Within ML-r2SCAN meta-GGA, Y3AlFe9Co2Pt6 in #69 is found to have a cohesive energy (E_coh) of 5.37 eV/atom.

Sr2RuSi in #160 was studied in ML-r2SCAN meta-GGA, where its cohesive energy (E_coh) equals 4.06 eV/atom.

Within ML-r²SCAN+rVV10, Pd3Pb3Bi4 in R-3 is found to have a cohesive energy (E_coh) of 3.42 eV/atom.

KBaAgTe2 in #119 was studied in ML-r²SCAN+rVV10, where its cohesive energy (E_coh) equals 3.51 eV/atom.

Li4HfScTe4Au2 in #186 was studied in ML-r²SCAN+rVV10, where its cohesive energy (E_coh) equals 3.80 eV/atom.

Within ML-r2SCAN meta-GGA, Sr4Zn2Cr2GaPt6 in #2 is found to have a cohesive energy (E_coh) of 4.33 eV/atom.

Within ML-r²SCAN+rVV10, Y3La5 in #166 is found to have a cohesive energy (E_coh) of 4.15 eV/atom.

C10H17AuCuN6O in #2 was studied in ML-r²SCAN+rVV10, where its cohesive energy (E_coh) equals 4.43 eV/atom.

Within ML-r2SCAN meta-GGA, BaNi2Sc6O12 in P-3 is found to have a cohesive energy (E_coh) of 6.60 eV/atom.

LiNpF6 in #148 was studied in ML-r2SCAN meta-GGA, where its cohesive energy (E_coh) equals 4.94 eV/atom.

Within ML-r²SCAN+rVV10, Rb2Pb3Br8 in #12 is found to have a cohesive energy (E_coh) of 3.03 eV/atom.

Y3Sc3CuTe2 in #189 was studied in ML-r2SCAN meta-GGA, where its cohesive energy (E_coh) equals 4.40 eV/atom.